Rough figures, taken from calculations and perturbed at random

compound, space group, case, functional, remark, result
m-ZrO2, -, H_i interstitial beside the O vacancy, approximate HSE06, the atom fills the vacancy, binding energy of the pair in charge state +1 2.59 eV
monoclinic HfO2, P21/c, Sr_Hf-Zr_Hf pair, approximate HSE06, -, ε(0/-1) above the valence band maximum 0.34 eV
Al2O3, R-3c, "diffusing La interstitials carrying total charge +3, corundum", approximate r2SCAN, "r2SCAN's barrier changed by -0.49 eV from the smaller supercell to the larger, so it may not be converged in the cell's size; In r2SCAN a form with the displaced host atom further from the guest, or the host further rearranged, lies up to 0.6 eV below the lowest compact form", diffusion barrier (in all three dimensions) 4.64 eV
beta-Si3N4, -, H interstitial next to Mg at a site normally held by Si, approximate HSE06, -, binding energy of the neutral pair 4.56 eV
cubic InP, F-43m, first-neighbour pair formed by one P atom in place of a host In atom and substitutional P on the In site, approximate HSE06, -, distance of the +2/0 level below the conduction band 0.18 eV
β-Ga2O3, -, complex of nitrogen at an oxygen site and a H_i interstitial, approximate HSE06, -, binding energy of the pair in charge state +2 -0.58 eV
4H-SiC, -, Mg on Si's site next to Si on C's site, approximate HSE06, -, transition level above valence band (0/-1) 1.83 eV
alpha-quartz SiO2, P3221, C_O-Hf_Si complex, approximate HSE06, C_O–Hf_Si(+4) can rearrange into a lower defect; C_O–Hf_Si(+4) has rearranged away from the named sites; C_O–Hf_Si(+4) may not be converged; C_O–Hf_Si(+3) has rearranged away from the named sites; C_O–Hf_Si(+3) may not be converged; the host may rearrange around C_O–Hf_Si(+3); the host may rearrange around C_O–Hf_Si(+4), +4/+3 thermodynamic level (from VBM) 0.3 eV
wurtzite GaN, P63mc, In substituting for Ga beside a C atom occupying a Ga site, approximate HSE06, -, E_B (neutral) 0.5 eV
cubic Sc2O3, Ia-3, N-on-O substitution in the first coordination shell of the N_O substitutional defect, approximate HSE06, the host may rearrange around N_O–N_O(+4), energy of the +4/+3 transition above the valence band top 0.84 eV
wurtzite ZnO, P63mc, H interstitial paired with H at an interstitial site at nearest-neighbour distance, approximate HSE06, -, transition level above valence band (+2/0) 1.94 eV